Learned estimates of DFT results for possibly hypothetical materials.

Q: What does ML-r²SCAN give for amorphous Al59Ge25Hf12Sn4 oxide (remark: a learned potential made the glass)?
A: The zero-frequency dielectric constant is 10.

Q: What does ML-r²SCAN give for melt-quenched amorphous Sn<sub>0.53</sub>Ba<sub>0.29</sub>Zn<sub>0.18</sub>O<sub>1.53</sub> (remark: a learned potential made the glass)?
A: The zero-frequency dielectric constant is 14.

Task: estimate the ML-r²SCAN result for melt-quenched amorphous Ga<sub>0.38</sub>Ge<sub>0.23</sub>Te<sub>0.2</sub>Si<sub>0.19</sub> (remark: a learned potential made the glass).
Answer: zero-frequency dielectric constant 20

Task: estimate the ML-r²SCAN result for melt-quenched amorphous Al<sub>0.65</sub>Ti<sub>0.35</sub>O<sub>1.68</sub> (remark: a learned potential made the glass).
Answer: zero-frequency dielectric constant 14

Q: What does ML-r²SCAN give for melt-quenched amorphous Te<sub>0.58</sub>Pb<sub>0.3</sub>Ga<sub>0.12</sub> (remark: a learned potential made the glass)?
A: The zero-frequency dielectric constant is 30.

Task: estimate the ML-r²SCAN result for melt-quenched amorphous Si<sub>0.59</sub>Al<sub>0.35</sub>B<sub>0.06</sub>O<sub>1.8</sub> (remark: a learned potential made the glass).
Answer: zero-frequency dielectric constant 4.8

Q: What does ML-r²SCAN give for melt-quenched amorphous Al<sub>0.49</sub>N<sub>0.33</sub>H<sub>0.18</sub> (density 2.640 g/cm³) (remark: a learned potential made the glass)?
A: The zero-frequency dielectric constant is 9.

Q: What does ML-r²SCAN give for amorphous B53Y20As16La11 oxide (remark: a learned potential made the glass)?
A: The zero-frequency dielectric constant is 10.

Task: estimate the ML-r²SCAN result for melt-quenched amorphous Ti<sub>0.43</sub>Zr<sub>0.36</sub>Hf<sub>0.21</sub>O<sub>2</sub> (remark: a learned potential made the glass).
Answer: zero-frequency dielectric constant 25

Task: estimate the ML-r²SCAN result for amorphous Y68Zr32 oxynitride with 12% N (remark: a learned potential made the glass).
Answer: zero-frequency dielectric constant 21

Q: What does ML-r²SCAN give for amorphous S22Sb12Se66 (remark: a learned potential made the glass)?
A: The zero-frequency dielectric constant is 11.

Q: What does ML-r²SCAN give for melt-quenched amorphous Si<sub>0.8</sub>Ba<sub>0.11</sub>Ca<sub>0.09</sub>O<sub>1.8</sub> (remark: a learned potential made the glass)?
A: The zero-frequency dielectric constant is 6.0.

Task: estimate the ML-r²SCAN result for melt-quenched amorphous SnZnInO<sub>x</sub> (Sn:Zn:In = 83:14:3) (remark: a learned potential made the glass).
Answer: zero-frequency dielectric constant 15

Q: What does ML-r²SCAN give for melt-quenched amorphous Si<sub>0.59</sub>Mg<sub>0.32</sub>Y<sub>0.09</sub>O<sub>1.64</sub> (remark: a learned potential made the glass)?
A: The zero-frequency dielectric constant is 7.0.

Task: estimate the ML-r²SCAN result for melt-quenched amorphous Hf<sub>0.68</sub>Si<sub>0.16</sub>Sr<sub>0.16</sub>O<sub>1.84</sub> (remark: a learned potential made the glass).
Answer: zero-frequency dielectric constant 15

Task: estimate the ML-r²SCAN result for melt-quenched amorphous Hf<sub>0.98</sub>Al<sub>0.02</sub>O<sub>1.99</sub> (remark: a learned potential made the glass).
Answer: zero-frequency dielectric constant 19

Task: estimate the ML-r²SCAN result for amorphous Si77Ba23 oxide (remark: a learned potential made the glass).
Answer: zero-frequency dielectric constant 6.8

Q: What does ML-r²SCAN give for melt-quenched amorphous W<sub>0.59</sub>Ge<sub>0.26</sub>Al<sub>0.11</sub>Si<sub>0.04</sub>O<sub>2.54</sub> (remark: a learned potential made the glass)?
A: The zero-frequency dielectric constant is 8.

Q: What does ML-r²SCAN give for melt-quenched amorphous Nb<sub>0.69</sub>Ga<sub>0.21</sub>Ta<sub>0.1</sub>O<sub>2.29</sub> (remark: a learned potential made the glass)?
A: The zero-frequency dielectric constant is 19.

Q: What does ML-r²SCAN give for melt-quenched amorphous ZnInO<sub>x</sub> (Zn:In = 53:47) (remark: a learned potential made the glass)?
A: The zero-frequency dielectric constant is 14.

Task: estimate the ML-r²SCAN result for melt-quenched amorphous zirconium phosphorus oxynitride (P/(Zr+P) = 0.5, N/(N+O) = 0.19) (remark: a learned potential made the glass).
Answer: zero-frequency dielectric constant 13

Task: estimate the ML-r²SCAN result for amorphous Ta47Ge45B8 oxide (remark: a learned potential made the glass).
Answer: zero-frequency dielectric constant 11

Q: What does ML-r²SCAN give for melt-quenched amorphous Ba<sub>0.73</sub>H<sub>0.27</sub> (density 2.096 g/cm³) (remark: a learned potential made the glass)?
A: The zero-frequency dielectric constant is 15.

Task: estimate the ML-r²SCAN result for amorphous B62Si26K12 oxide (remark: a learned potential made the glass).
Answer: zero-frequency dielectric constant 4.4